Neural-network predictions for real and hypothetical materials.

an ML model of a learned potential run on melt-quenched amorphous Y-doped SiO₂ (7 cation % Y) finished: mass per unit volume = 2.35 g/cm3